Machine-learning estimates for possibly hypothetical materials (not first-principles results):

Q: What does ML-DFT (r2SCAN) give for Ba6SiIn5 (space group P-31m, trigonal)?
A: The enthalpy of formation is -0.46 eV atom⁻¹.